{"compound": "amorphous Si65Al26Y9 oxide", "method": "ML-r2SCAN meta-GGA", "remark": "a learned potential made the glass", "static relative permittivity εr": 5.6}
{"compound": "orthorhombic InSbSe3", "space_group": "Cmc2_1", "method": "ML-r2SCAN and r2SCAN+rVV10", "ε(0)": 30}
{"compound": "Al0.375Ga0.625As/In0.0625Al0.1875Ga0.75As0.5P0.5 on In0.125Ga0.875As(001)", "method": "ML-HSE06 + SOC", "remark": "this method failed a lab check", "CBO (second layer − the first layer) [eV]": 0.0}
{"compound": "glassy Te0.55Sb0.23Se0.13Ga0.09", "method": "ML-r2SCAN+D3", "remark": "a learned potential made the glass", "estimated band gap Eg excluding band-tail states [eV]": 1.0}
{"compound": "YbHfAlAs2Pd", "space_group": "Pm", "method": "ML-r2SCAN meta-GGA", "E_form [eV/atom]": -1.0}
{"compound": "NiGe on top of ZnO(000-1)", "method": "ML-r2SCAN with HSE06 band edges", "remark": "this method failed a lab check", "n-type SBH [eV]": 0.0}
{"compound": "interface between Mg(0001) and CaZrO3(001) (orthorhombic perovskite structure)", "method": "ML-r2SCAN+rVV10 with HSE06 band edges", "n-type SBH [eV]": 0.9}
{"compound": "monoclinic C4H4Al2Br6P2", "space_group": "P2_1/c", "method": "ML-r2SCAN+rVV10", "estimated band gap [eV]": 3.5}
{"compound": "orthorhombic strontium indium gallium oxide Sr2InGaO5", "space_group": "Cmc2_1", "method": "ML-r2SCAN meta-GGA", "electron effective mass [m_0]": 0.3}
{"compound": "monoclinic K6Ba3AlGa3O18", "space_group": "Cc", "method": "ML-r2SCAN meta-GGA", "bulk modulus [GPa]": 49}
{"compound": "tetragonal MgTa9AsPd6Ru4", "space_group": "P4/mmm", "method": "ML-r2SCAN meta-GGA", "Drude plasma frequency [eV]": 3.9}
{"compound": "Ca24Ir7PdO8", "space_group": "Pm-3m", "method": "ML-r2SCAN meta-GGA", "E_form [eV/atom]": -1.5}